Approximate values: calculated results with some random noise added.

Q: What is the approximate HSE06 hybrid DFT pairing energy (Ga$_{Hf}$′ + W$_{Hf}^{••}$ -> (Ga$_{Hf}$–W$_{Hf}$)$^{•}$, positive if bound) for the (W$_{Hf}$ + Ga$_{Hf}$) complex in monoclinic ordered Hf$_{0.5}$Zr$_{0.5}$O$_{2}$ (Pc, long-range-ordered alloy) (remark: a level of Ga_Hf–W_Hf may be missing)? A: 0.72 eV.
With the approximate r2SCAN (VASP, relaxed) functional, the ΔΦ$_{Bn}$ for silicon contacted by amorphous Ti$_{0.50}$Si$_{0.50}$ (sample 9) with Al in place of Si at site 4 of plane 4 (4 neighboring Si atoms) works out to 0.51 eV.
As for boron substituted for germanium or silicon at the interface of Si$_{0.75}$Ge$_{0.25}$ grown on Si(001) (1.69×10¹⁴/cm²) (remark: the alloy is an ordered stand-in), the energy for Si-site substitution in the third atomic layer of Si with respect to the main interfacial site with approximate r2SCAN meta-GGA comes out at 0.06 eV.
Going by approximate HSE06 hybrid DFT, the E(solute at interface) − E(solute in bulk GaAs) for interfacial Al occupying Ga or In lattice sites in the In$_{0.5}$Ga$_{0.5}$P/GaAs(001) heterostructure (1.56×10¹⁴/cm²) should be -0.09 eV.
In approximate PBE0, the pairing energy (B$_{Be}$′′′ + F$_{O}$′ -> (B$_{Be}$–F$_{O}$)′′′′, positive if bound) associated with B on Be's site next to F on O's site in wurtzite BeO (P63mc) (remark: B_Be–F_O(-4) can rearrange into a lower defect; B_Be–F_O(-4) may not be converged; B_Be–F_O can rearrange into a lower defect) is 2.11 eV.
